Approximate values from a learned model for possibly hypothetical materials:

When V₁₂Li₂O₂₉ (space group C2/m, monoclinic) is calculated with ML-r2SCAN+U, the energy of the lowest non-ferromagnetic order relative to the ferromagnetic state is 0 meV per magnetic atom.

When Ca4In10FeAg3Sn5 (space group Cmcm) is calculated with ML-r2SCAN, the interband ε2 at 0.75 eV is 70.

We ran ML-r2SCAN+U+rVV10 on Fe2CuNi4O8 (space group I-4) and found that its maximum local magnetic moment is 3.82 Bohr magnetons.

When NdK₃As₂S₈ (space group C2/c, monoclinic) is calculated with ML-r2SCAN+rVV10 and r2SCAN, the summed IR intensity ΣI_IR is 3030 km/mol.

When Zn₇BaP₁₂ (space group R-3, rhombohedral) is calculated with ML-r2SCAN, the elastic stiffness constant C33 is 134 GPa.

When BeLi₂GeS₄ (space group R3, rhombohedral) is calculated with ML-r2SCAN+rVV10, the splitting between the lowest and second-lowest conduction bands is 0.82 eV.

We ran ML-r2SCAN+U on Pt₄CoCu₄Sc₁₆Ba₇O₄₀ (space group P1, triclinic) and found that its magnetization M is 0.023 Bohr magnetons per atom.

When BaSbO₂F (space group P4₂/n, tetragonal) (at a temperature of 300 K) is calculated with ML-r2SCAN, the percent of lattice heat conduction due to interband phonon tunneling is 17.9.